Estimates, from a fitted model

# ML-estimated Debye temperature Θ_D [kelvins]; ML-estimated total thermal conductivity [W/(m K)]; ML-estimated enthalpy of formation from the elements [eV per atom]; ML-estimated bulk modulus [GPa]
MnDyC2 = 496, 7.7, -0.41, 160
Eu0.2Sr0.8Pd3P = 228, 11.6, -0.86, 110
FeKAs = 242, 4.98, -0.40, 35
SnNi2BaAg2Te6 = 168, 0.472, -0.49, 43
Ir3InAg6S9 = 198, 0.83, -0.33, 78
Ge0.02Ti0.98O2 = 740, 6.7, -3.24, 210
Ir2Al9Eu (P6/mmm, No. 191) = 368, 20.0, -0.59, 110
Sb4Zn9As6Ge3 = 273, 3.05, -0.17, 64